The following values are all machine-learning estimates of the named functional's results, rather than calculations or measurements. Some random noise has been added.

The ML-estimated DFT-HSE06 number for the pair binding energy for neutral pair from neutral constituents (isolated defects minus complex) of a Be atom occupying a W lattice site paired with a H atom occupying a Se lattice site (Be_W–H_Se) in 2H-tungsten(IV) selenide (P63/mmc) is 1.2 eV.
ML-estimated DFT-HSE06 predicts the binding energy (separated minus paired, all defects neutral) for the nearest-neighbour configuration of an empty S lattice site and Cu substituting for W in single-layer WS₂ to be 1.2 eV.
The ML-estimated DFT-HSE06 pair binding energy (> 0 is attractive) for neutral defects for a fluorine–chlorine defect pair (F(P)–Cl(i)) in zinc-blende InP (F-43m, cubic) is about 4.00 eV.
Turning to Ba on Ga's site next to Mg on In's site in InGaZnO4 (P2/m, an ordered alloy), the ML-estimated DFT-HSE06 complex binding energy for neutral defects (isolated defects minus complex) amounts to 0.6 eV.
The binding energy E_b (isolated defects minus complex) for neutral defects obtained with ML-estimated DFT-HSE06 for Mn on Ti's site next to Te on O's site in rutile TiO2 (P42/mnm) is about 1.4 eV.
System: Mn on N's site next to interstitial Cr in Si2N2O (Cmc21); functional: ML-estimated DFT-HSE06; binding energy (positive if they attract) (between neutral defects): about 4.7 eV.
We consider a nearest-neighbor Co_i–Mn_i pair in In1 P1, for which the ML-estimated DFT-HSE06 association energy for neutral defects (energy cost of separating the pair) is 2.0 eV.
Applied to Te incorporated on the O sublattice complexed with the Ni interstitial in MgO (magnesia), ML-estimated DFT-HSE06 gives the binding energy for neutral pair from neutral constituents (positive if bound) as 1.00 eV.
The ML-estimated DFT-HSE06 value of the E_bind (neutral defects, > 0 is attractive) for O on S's site next to Sn on W's site in 2H-WS2 (P63/mmc) is 0.0 eV.
The entry for the F_i-Na_Mo associate in 2H-MoS2 records the ML-estimated DFT-HSE06 binding energy of the complex (energy cost of separating the pair) for neutral defects as 1.1 eV.
ML-estimated DFT-HSE06 predicts the association energy (energy released on pairing) for neutral defects for the Bi–Zn complex (Bi_La–Zn_i) in rhombohedral LaAlO3 to be 2.5 eV.
Here the pair binding energy (positive = bound) for neutral pair from neutral constituents for interstitial Ta next to interstitial vanadium in wurtzite ZnO (P63mc) is given by ML-estimated DFT-HSE06 as 0.52 eV.
If you need the binding energy for neutral pair from neutral constituents (positive means attraction) for O-site N paired with a Pt interstitial in ZrSiO4 (zirconium(IV) silicate) (I4_1/amd, No. 141), ML-estimated DFT-HSE06 gives about 5.2 eV.
Applied to a Se–Zr defect pair (Se_{O}–Zr_{i}) in rutile TiO2 (P4_2/mnm, tetragonal), ML-estimated DFT-HSE06 gives the E_b (neutral defects, positive if bound) as 0.3 eV.
The association energy (neutral defects, energy cost of separating the pair) that ML-estimated DFT-HSE06 assigns to Ge on the Sc site paired with Re on the Sc site in C-type scandia is 0.2 eV.
With the ML-estimated DFT-HSE06 functional, the E$_{bind}$ (energy cost of separating the pair) for neutral defects for an interstitial H atom complexed with an interstitial Mn atom in 2H-tungsten disulfide works out to about 1.68 eV.
